## YIn3 on Si(111)
ML-r2SCAN results
interface energy: 0.6 J/m²